# Approximate values from a learned model

a-Zr0.55Nb0.33Al0.12O2.1 by ML-r2SCAN (remark: a learned potential made the glass) → static dielectric constant ε0 22
NaCoO2 (space group P4/nmm, No. 129), (001) surface by ML-r2SCAN → ionization energy 3.2 eV
a-Ti0.81Al0.19O1.91 by ML-r²SCAN+rVV10 (remark: a learned potential made the glass) → formation energy per atom (E_form) -3.3 eV per atom
P2/c ZnWO4(010) on Fm-3m HfO2(110) by ML-r²SCAN+rVV10 with HSE06 band edges → ΔEv (ZnWO4 relative to HfO2) -1.2 eV